Neural-network predictions for materials that may not exist:

Calculations on LiAs4 (space group R-3m) with ML-DFT-HSE06 yield an estimated energy band gap of 0.00 eV. Calculations on Ag2Ta4O11 (space group R3c) with ML-DFT-HSE06 yield an estimated energy band gap of 4.06 eV.